# Surrogate-model predictions for possibly hypothetical materials

RbSe4TaTl2 (I-42m, #121)
functional: ML-r2SCAN+rVV10 shifted to the HSE06 gap
birefringence at 589 nm: 0.22

AlSc2BO6 (R3)
functional: ML-r2SCAN shifted to the HSE06 gap
birefringence at 589 nm: 0.03

BaGeMgSe4 (C2/m, #12)
functional: ML-r2SCAN+rVV10 shifted to the HSE06 gap
birefringence at 589 nm: 0.18

Cd9Te8 (P6_3mc, #186)
functional: ML-r2SCAN+rVV10 shifted to the HSE06 gap
birefringence at 589 nm: 0.04

AlCdGaS4 (I-4, #82)
functional: ML-r2SCAN shifted to the HSE06 gap
birefringence at 589 nm: 0.018

C13H17Br2FO (P2_1, #4)
functional: ML-r2SCAN+rVV10 shifted to the HSE06 gap
birefringence at 589 nm: 0.13

O8Se2Zr (P-31c, #163)
functional: ML-r2SCAN+rVV10 shifted to the HSE06 gap
birefringence at 589 nm: 0.03

RaPb2ZnS4 (Cmcm)
functional: ML-r2SCAN shifted to the HSE06 gap
birefringence at 589 nm: 0.11